Estimates, from a fitted model

# ML-estimated band gap [electron volts]
Si₀.₉Ge₀.₁O₂, 7.7
GdIn₀.₉₈Fe₀.₀₂O₃, 3.7
Ca₀.₂₈Zn₀.₇₂O, 3.7
rhenium tetrabromide, 1.3
Zn₀.₆Ni₀.₄F₂, 6.7
Zr₀.₅Hf₀.₅Se₂, 1.0
Bi4Cl3FO4, 3.4
Co(AsS₂)₂, 1.5
Mg(BF4)2, 11.9
Zn₉InGaS₁₂, 3.0
BiOBr₀.₉₂I₀.₀₈, 2.3
Ca1.6Sr0.4Sn, 0.9
In₀.₂₉Ga₀.₇₁Bi₀.₀₃₁₈As₀.₉₆₈₂ [F4̄3m, #216], 0.8
CaGeN₂ [Pbca, #61], 3.6
Li₁.₈Na₀.₂PbO₃ [C2/c, #15], 2.7
NiI₁.₃₆Br₀.₆₄, 2.0